# Machine-learning estimates for known or invented materials (not simulated directly)

| compound | space group | case | method | remark | result |
|---|---|---|---|---|---|
| orthorhombic GaPO4 | Cmmm | - | ML-r²SCAN | - | electronic permittivity by r2SCAN 3.7 |
| glassy Hf–Co–Si (74 at.% Hf, 18 at.% Co and 8 at.% Si) | - | - | ML-r²SCAN | a learned potential made the glass | formation energy -0.2 eV/atom |
| tetragonal MoOs2 intermetallic | I41/amd | (118) facet | ML-r²SCAN | - | surface energy 3.2 J/m2 |
| Ce(001) coating on GeO2(0001) (quartz type) | - | - | ML-r2SCAN+rVV10 with HSE06 band edges | - | electron barrier 0.5 eV |
| CdBr2 (2L) | - | - | ML-r2SCAN+rVV10 | this method failed a lab check | work of separation 0.18 J/m² |
| Rh(111) coating on TiO2-ended cubic perovskite-type BaTiO3(001) | - | - | ML-r2SCAN+rVV10 | this method failed a lab check | work of separation 1.9 J/m² |
| sulfur in nickel at 800 K | - | - | ML-r²SCAN | - | free energy of segregation to grain boundaries -1.2 eV |
| R-3m Bi(01-12) on Cm B4C(010) | - | - | ML-r2SCAN+rVV10 with HSE06 band edges | this method failed a lab check | electron barrier 2.2 eV |
| trigonal CaAl12Si4O27 | P-3 | - | ML-r²SCAN | - | static dielectric constant 12 |
| LaLu0.5Al0.5O3/PbTiO3 heterojunction, strained to K0.5Ag0.5Ta0.75Sb0.25O3 (001) | - | - | an ML model of a dielectric-dependent hybrid + SOC | this method failed a lab check | hole barrier from the first layer into the second -0.9 eV |
| Fd-3m Co3O4(100) on Pm-3m CsPbBr3(100) | - | - | ML-r2SCAN+rVV10 with HSE06 band edges | - | valence offset (film less substrate) -1.8 eV |
| AlN(000-1) covered by V3Ge | - | - | ML-r2SCAN with HSE06 band edges | this method failed a lab check | electron barrier 2.3 eV |
| tetragonal Ba2H2Te | I4/mmm | - | ML-r2SCAN+rVV10 | - | hole mass 0.5 m_e |
| monoclinic lanthanum tungsten sulfide (La2W2S9) | C2/c | La vacancy (V_La) diffusion, ion charge: 3, path: the easiest | ML-HSE06 on a learned potential's paths | - | migration barrier 1.4 eV |
| orthorhombic ZnSiN2 | Pna21 | V_N center | ML-r2SCAN with HSE06 band edges | further charges may be stable | transition level above valence band (0/-1) 4.0 eV |
| In–Si–As–S glass (8 at.% In, 12 at.% Si, 5 at.% As and 75 at.% S) | - | - | ML-r2SCAN+rVV10 | a learned potential made the glass | density 2.5 g/cm³ |
| KBa4Sb3O12 | P3 | - | ML-r²SCAN | - | hole mass 9 m_e |
| triclinic vanadium tungsten oxide (V2WO8) | P-1 | Vac_O^0 center, O-rich chemical potentials | ML-r²SCAN | - | formation energy 1.8 eV |
| Cu3Au(111)/1L-MoS2 junction | - | - | ML-r2SCAN+rVV10 with HSE06 band edges | this method failed a lab check | electron barrier 0.5 eV |
| orthorhombic Sb2Se3 | Pnma | O_Sb center, optimal growth conditions for forming the defect | ML-r2SCAN+rVV10 with HSE06 band edges | further charges may be stable | formation energy with Fermi level in mid gap 1.0 eV |
| monolayer MoSi2N4 on Td-MoTe2 | - | - | ML-r2SCAN+rVV10 | - | unrelaxed work of separation 0.3 J/m² |
| Ca2N/1L-MoSSe (Se side down) junction | - | - | ML-r2SCAN+rVV10 | - | unrelaxed work of separation 1.2 J/m² |
| (01-1) triclinic Sb2SiSe7 surface | P-1 | - | ML-r2SCAN+rVV10 | - | surface energy 0.2 J/m2 |
| orthorhombic potassium magnesium aluminum phosphide (K2Mg2Al7P9) | Imm2 | - | ML-HSE | - | estimated band gap 2.1 eV |
| Zn2SnO4(001) [spinel (100)] covered by YSe(100) | - | - | ML-r2SCAN+rVV10 | this method failed a lab check | work of separation 2.5 J/m² |
| Sc4Ti2Ga3O12 | F-43m | - | ML-r²SCAN | - | estimated band gap 0.0 eV |
| Na2BeSe2 | P31m | - | ML-r²SCAN | - | static dielectric constant 9 |
| In0.5Al0.5As0.125P0.875/In0.6875Ga0.3125P on InP(110) | - | - | ML-HSE06 + SOC | this method failed a lab check | electron barrier from the first layer into the second -0.4 eV |
| orthorhombic calcium hafnium copper oxide (Ca6HfCu14O18) | Cmmm | single Hf ↔ Ca site swap, charge: 0 | ML-r²SCAN | - | energy to exchange two nearby atoms 1.2 eV |
| GaAs(110) covered by RhPb | - | - | ML-r²SCAN | - | interface energy 0.5 J/m² |
| amorphous Hf23As12S42Ge23 | - | - | ML-r2SCAN+rVV10 | a learned potential made the glass | formation energy -0.8 eV/atom |
| CdSe0.625S0.375/InAs heterojunction, strained to GaSb (001) | - | - | ML-HSE06 + SOC | this method failed a lab check | hole barrier from the first layer into the second -0.9 eV |